Predictions of a model fitted to DFT for possibly hypothetical materials:

In<sub>0.0625</sub>Al<sub>0.5</sub>Ga<sub>0.4375</sub>N–AlN heterointerface, pseudomorphic on GaN(0001) | ML-HSE06 with spin–orbit coupling (remark: this method failed a lab check) | valence-band edge of the first layer above that of the second layer: 0.2 eV
BaSn<sub>3</sub>O<sub>4</sub> (space group P-62c), H<sub>i</sub> | an ML model of the study of a defect (r²SCAN, against HSE06's band edges) (remark: further charges may be stable) | E<sub>f</sub>(defect) at E<sub>F</sub> = (E<sub>V</sub> + E<sub>C</sub>)/2 for the most favorable chemical potentials: 1.3 eV
NaSbO<sub>3</sub>–Sr<sub>0.5</sub>Ba<sub>0.5</sub>ZrO<sub>3</sub> heterointerface, pseudomorphic on SrTiO<sub>3</sub>(001) | an ML model of a dielectric-dependent hybrid with spin–orbit coupling (remark: this method failed a lab check) | valence-band edge of the first layer above that of the second layer: -0.5 eV
titanium-iron-nickel-boron metallic glass (65 at.% Ti, 13 at.% Fe, 7 at.% Ni and 15 at.% B) | ML-DFT-r2SCAN (remark: a learned potential made the glass; the modulus is about 15% above a fully relaxed glass's) | Young modulus: 118 GPa
GaP<sub>0.125</sub>As<sub>0.875</sub>–AlAs<sub>0.3125</sub>P<sub>0.1875</sub>Sb<sub>0.5</sub> heterointerface, pseudomorphic on InP(001) | ML-HSE06 with spin–orbit coupling (remark: this method failed a lab check) | valence-band edge of the first layer above that of the second layer: 0.3 eV
Ba<sub>2</sub>LaYMg<sub>6</sub>Sc<sub>2</sub> (space group P4/mmm) | ML-DFT-r2SCAN | estimated band gap E<sub>g</sub>: 0.0 eV
TiS<sub>2</sub>–monolayer α-In<sub>2</sub>Se<sub>3</sub> (octahedral In down) interface | ML-r²SCAN+rVV10 with HSE06 band edges (remark: this method failed a lab check) | n-type SBH: 0.5 eV
Gd2LuMo3P9O36 (space group P-62m) | ML-DFT-HSE06 | formation energy: -2.4 eV atom⁻¹
ZrHg<sub>2</sub>H<sub>4</sub>PbO<sub>8</sub> (space group R3m) | ML-r²SCAN+rVV10 | shear modulus: 21 GPa
DyNiB4 (space group Pbam), (010) surface | ML-DFT-r2SCAN | E<sub>vac</sub> − E<sub>F</sub>: 4.6 eV
PdGe(101) (Pnma)/NaI(110) (Fm-3m) Schottky contact | ML-r²SCAN+rVV10 with HSE06 band edges (remark: this method failed a lab check) | n-type SBH: 2.2 eV
Ca2AgBiS4 (space group Fmm2), interstitial H | ML-r²SCAN with HSE06 band edges (remark: further charges may be stable) | ε(0/+) − E<sub>v</sub>: 1.3 eV